Estimated by a model fitted to DFT

Im-3m Ta(110) on P63/mmc TiSe(10-10) by ML-r2SCAN+rVV10 -> work of separation 2.79 J/m²
Nb2Se9 (010) deposited on CdSiAs2 (101) by ML-r2SCAN+rVV10 -> work of separation 0.45 J/m²
Cmcm SrSn(010) on Pnma Ca2GeO4(100) by ML-r2SCAN+rVV10 (remark: this method failed a lab check: work of separation) -> work of separation 1.02 J/m²
Pm-3n V3Si(110) on R-3m KLaTe2(10-14) by ML-r2SCAN+rVV10 (remark: this method failed a lab check: work of separation) -> work of separation 1.34 J/m²
Co2MnGa (110) deposited on Ir (110) by ML-r2SCAN+rVV10 -> work of separation 5.33 J/m²
ScAuSn (100) deposited on hexagonal BN (0001) by ML-r2SCAN+rVV10 -> work of separation 0.35 J/m²
ZrAl3 (001) deposited on Ba2OTe (001) by ML-r2SCAN+rVV10 (remark: this method failed a lab check: work of separation) -> work of separation 0.45 J/m²
Nb5N6 (0001) deposited on cubic BN (111)A by ML-r2SCAN+rVV10 (remark: this method failed a lab check: work of separation) -> work of separation 3.69 J/m²
Pm-3m HoTl(111) on I4/mmm MoSi2(110) by ML-r2SCAN+rVV10 -> work of separation 2.55 J/m²
Al4CO4 (010) deposited on CuCrO2 (1-102) by ML-r2SCAN+rVV10 -> work of separation 1.25 J/m²
hexagonal Co (0001) deposited on SrGeTeO6 (11-22) by ML-r2SCAN+rVV10 (remark: this method failed a lab check: work of separation) -> work of separation 1.83 J/m²
Pnma Ru4Si3(001) on Fm-3m KF(100) by ML-r2SCAN+rVV10 (remark: this method failed a lab check: work of separation) -> work of separation 0.45 J/m²